Machine-learning estimates, not calculations

gallium phosphide, Sb diffusing interstitially, q = +1 by estimated r²SCAN → migration barrier 0.87 eV
bixbyite yttria, migration of the Te_O–V_O pair, q = 0 by surrogate HSE → migration barrier 3.27 eV
BAs in F-43m, Ge migration by the interstitial mechanism, zinc-blende, charge +2 by ML-HSE → migration barrier 1.86 eV
zinc oxide, Ni diffusing interstitially, q = +1 by estimated r²SCAN → migration barrier 0.47 eV